Surrogate-model predictions for possibly hypothetical materials (not simulated directly).

ML-r2SCAN gives La2ZrNbCuO8 in P21/c a hole effective mass m_h* of 6.6 m_e.
ML-r2SCAN predicts that a Ti₂Pd/InGaP₂(001) stack has an interface energy E_int of -0.43 J/m2.
ML-r2SCAN gives the Co₈ZrTi₃ (10-11) surface in R3m, No. 160 an E_surf of 2.51 J/m2.
ML-HSE06 predicts that CrScMgS₄ in Imma, No. 74 has a predicted VBM–CBM gap of 2.51 eV.
ML-r2SCAN gives SnTa₃Ge₄As in C2, No. 5 a compression modulus of 152 GPa.
ML-r2SCAN+rVV10 with HSE06 band edges gives monolayer GeS on Zn(0001) (remark: this method failed a lab check) a φ_Bn of 0.91 eV.
ML-r2SCAN+rVV10 with HSE06 band edges gives Os(0001) on ZrO2(111) (baddeleyite structure) a φ_Bn of 1.75 eV.
ML-r2SCAN+rVV10 gives a-Ge₀.₀₈Sb₀.₂₂Te₀.₇ (remark: a learned potential made the glass) a formation energy E_f of 0.04 eV/atom.
ML-r2SCAN predicts that a-B₀.₃₁Te₀.₅₄S₀.₁₅ (remark: a learned potential made the glass) has a static relative permittivity of 14.8.
ML-r2SCAN predicts that Ga₂Au₂Cu₅ in P-1, No. 2 has a formation energy from the elements of -0.06 eV/atom.
an ML model of a learned potential gives amorphous Sb86Ta14 oxynitride with 26% N a mass density of 5.51 g/cc.
ML-r2SCAN+U and HSE06 predicts that RbCrMo2O8 in P-1 has a static ε_r of 7.4.
ML-r2SCAN gives the In₂Hg₂Se₃ (01-15) surface in R-3m, No. 166 an E_surf of 0.17 J/m2.
ML-r2SCAN predicts that Be₂B in Fm-3m, No. 225 has an α_V/3 at 300 K of 10.4 ppm/K.
ML-r2SCAN predicts that AlB in P3₂21, No. 154 (remark: without LO-TO splitting) has a top zone-centre optical mode of 827 cm⁻¹.
ML-r2SCAN+rVV10 with HSE06 band edges predicts that Cmcm ZrSi2(021) on C2/m In2Si2O7(010) (remark: this method failed a lab check) has a φ_Bn of 0.69 eV.
ML-r2SCAN predicts that InRaGeH in P3m1, No. 156 has an average LTC at 300 K excluding isotope scattering, from r2SCAN Boltzmann transport calculations of 5.0 W/m·K.
ML-HSE06 gives the (011) surface of Y3SiN4F in Pnma (from the bulk band edges) an IP of 4.18 eV.
ML-r2SCAN predicts that Ir₃FeY₂ in P6₃/mmc, No. 194 has a formation energy from the elements of -0.75 eV/atom.
an ML model of a dielectric-dependent hybrid + spin-orbit coupling gives the junction between β-(Al₀.₇₅Ga₀.₂₅)₂O₃ and β-Al₀.₅In₀.₅GaO₃, (010) orientation, at the in-plane lattice constant of β-Ga₂O₃ (remark: this method failed a lab check) a barrier height for electrons going from β-Al₁.₅Ga₀.₅O₃ to β-Al₀.₅In₀.₅GaO₃ of -1.58 eV.
ML-r2SCAN gives Al₂Ga₁₀SnGe₃Pt₅ in P4/mmm, No. 123 a G of 26.3 GPa.
an ML model of a dielectric-dependent hybrid + spin-orbit coupling predicts that LaAl0.5In0.5O3/LaGaO3 on SrTiO3(001) (remark: this method failed a lab check) has a barrier height for holes going from LaAl₀.₅In₀.₅O₃ to LaGaO₃ of -0.04 eV.
ML-r2SCAN predicts that AlNa₃F₆ in Pna2₁, No. 33 has a static ε_r of 6.02.
ML-r2SCAN+rVV10 predicts that Cmc21 K2Se3(010) on P-6m2 WC(10-11), fit 3 (remark: this method failed a lab check) has a work of separation per unit area of 2.32 J/m2.